Machine-learning estimates for known or invented materials

Formula  Space group  Method  Result
MgCo4In  F-43m  ML-r²SCAN  interband imaginary permittivity ε″ at 2 eV 15
Cs2 In2 O16 Pu6  P-1  ML-r²SCAN  lateral contraction ratio ν 0.31
interface of In₀.₉₃₇₅Al₀.₀₆₂₅As₀.₉₃₇₅Sb₀.₀₆₂₅ with InₓGa₁₋ₓP (x = 0.6875), (110) orientation, at the in-plane lattice constant of AlAs₀.₁₈₇₅P₀.₈₁₂₅  -  ML-HSE06 + spin-orbit coupling  predicted bandgap of In₀.₉₃₇₅Al₀.₀₆₂₅As₀.₉₃₇₅Sb₀.₀₆₂₅ 0.27 eV
CoW3(PO4)4  Pm  ML-HSE  predicted direct gap Eg^dir 1.4 eV
Lu3Co12H2Br6  Fm-3m  ML-r²SCAN  transverse sound velocity 1.8 km s⁻¹
Ca2GaSbSe5  Cmc21  ML-r2SCAN+rVV10  specific isochoric heat capacity cv at T = 298 K 0.32 J/g·K
cubic ZnTe(110)/tetragonal YVO₄(100) interface  -  ML-r2SCAN+rVV10 with HSE06 band edges  conduction band offset Ec(ZnTe) − Ec(YVO₄) 1.2 eV
As2 Na2 S9 Si1 Sn2  C2/c  ML-r2SCAN+rVV10 shifted to the HSE06 gap  n(589 nm) 2.8